ZrCu2Ca2Se5 in C2/m
functional: ML-r²SCAN+rVV10
ρ_calc: 5.26 g/cm^3

Ti8Zr2BaKO21 in R3
functional: ML-r2SCAN meta-GGA
ρ_calc: 4.38 g/cm^3

VOsMnO6 in P2_12_12
functional: ML-r2SCAN meta-GGA
ρ_calc: 6.89 g/cm^3

NbSrBa2O6 in Fm-3m
functional: ML-r2SCAN meta-GGA
ρ_calc: 5.50 g/cm^3